About these data: all values are estimated by a machine-learned model of the named method and are neither calculated nor measured. Some random noise has been added.

ML-estimated r2SCAN+rVV10 puts the relaxed work of adhesion for an interface holding 9.9e14 atoms/cm² of Al between TiN (001) and TaSi₂ (101̄1) (remark: this method has passed no lab check, and failed one on pairs that react) at about 1.5 J/m2.
Within the ML-estimated HSE approximation, the total neutral-cluster binding energy for a single AlTe2V defect in diamond-cubic Ge (Fd-3m) takes the value about 5.5 eV.
The ML-estimated HSE prediction for the binding energy of the complex (neutral defects, > 0 is attractive) of the Au_i–As_S complex in cubic ZnS is 1.4 eV.
The pair binding energy (neutral pair from neutral constituents, energy released on pairing) that ML-estimated HSE assigns to In on Si's site next to interstitial Ag in Si2N2O (Cmc21) is 5.1 eV.
Going by ML-estimated HSE, the incremental binding energy (separate cluster and interstitial minus the combined complex, all neutral) for the defect in diamond-cubic Ge made by adding O at an interstitial site to a vacancy decorated with one Sb on adjacent substitutional sites should be 1.5 eV.
Modelling Ni (111) bonded to Bi₂O₃ (1̄01) with 0.42 ML of N in between (remark: this method failed a lab check: a work of adhesion's change between two substrates) with ML-estimated r2SCAN+rVV10, one finds that the relaxed separation energy per unit area is about 0.92 J/m2.
Going by ML-estimated r²SCAN, the minimum segregation energy (interface minus semiconductor interior, at the most favourable site) for a single Ge atom replacing Si located at the Si (110)/Ca (fcc) boundary (remark: an idealized interface) should be -0.1 eV.
ML-estimated HSE predicts the binding energy for a complex of one Ru atom adsorbed on the sheet and one Ti atom adsorbed on the sheet at nearest-neighbour separation in single-layer MoSe₂ (remark: all defects neutral) to be 2.4 eV.
Density functional theory with ML-estimated r²SCAN puts the minimum segregation energy (interface minus semiconductor interior, at the most favourable site) for the Ag_i defect placed at the PdSn₃-on-SiGe (001) interface (remark: an idealized interface) at -2.2 eV.
[ML-estimated r2SCAN+rVV10] The relaxed work of separation for TiN (001) deposited over 10.2 atoms of S per square nanometre on B-terminated MgB₂ (0001) (remark: this method has passed no lab check, and failed one on pairs that react) is 1.2 J/m2.
According to ML-estimated HSE, the incremental binding energy (separate cluster and interstitial minus the combined complex, all neutral) for the Cu_i defect held at a complex of one vacancy and three P on adjoining lattice sites in diamond-cubic Ge (Fd-3m, cubic) equals 3.98 eV.
The short answer is that the ML-estimated HSE binding energy (positive if they attract) (between neutral defects) for a complex of W in an interstitial position and a substitutional Si impurity in germanium is about 0.32 eV.
Applied to the GaZnV complex in diamond-cubic germanium (Fd-3m), ML-estimated HSE gives the total binding energy (fully separated minus clustered, neutral charge states throughout) as 1.5 eV.
Result for the arsenic-cobalt pair (As_Si–Co_Si) in zinc-blende SiGe (an ordered alloy), ML-estimated HSE level, binding energy (positive if they attract) (between neutral defects): about 1.4 eV.
ML-estimated HSE puts the binding energy E_b (isolated defects minus complex) for neutral defects for Br on the O site neighboring a Fe interstitial in anatase (titanium(IV) oxide) at -0.8 eV.
Using ML-estimated r²SCAN, we find that the segregation energy for an interstitial Ni atom where Ta meets SiGe (110) (remark: an idealized interface) is -1.9 eV.
Next is Mo₂N (100) covered first with Cl at 13.4 atoms per nm² and then with Bi (0001) (remark: this method has passed no lab check, and failed one on pairs that react), where ML-estimated r2SCAN+rVV10 puts the work of separation (relaxed, with the impurity staying on whichever surface gives the lower energy) at 1.2 J/m2.
